# ML estimates for possibly hypothetical materials

With ML-DFT-r2SCAN, we obtain for the (10-2) facet of ferric titanate (Fe2TiO5) in P21/m an E_surf of 0.86 J/m2.

Calculations on a (114)-oriented Sm4Cu5P7 surface in I-42m with ML-DFT-r2SCAN yield an E_surf of 0.98 J/m2.

With ML-r²SCAN+rVV10, we obtain for the (111) surface of CSn2H6 in Fm-3m an E_surf of 0.11 J/m2.

With ML-DFT-r2SCAN, we obtain for the (10-11) surface of Rb6CuGa2 in R-3m an E_surf of 0.11 J/m2.

With ML-DFT-r2SCAN, we obtain for a (010)-oriented Hf2Ir surface in Fddd an E_surf of 2.07 J/m2.

Calculations on a (01-1)-oriented Li2SnP2O7 surface in P-1 with ML-DFT-r2SCAN yield an E_surf of 0.32 J/m2.

With ML-r²SCAN+rVV10, we obtain for a (311)-oriented Ni3As4 surface in Fd-3m an E_surf of 1.05 J/m2.

With ML-DFT-r2SCAN, we obtain for a (001)-oriented PbMg15Sn8S8 surface in C2 an E_surf of 0.48 J/m2.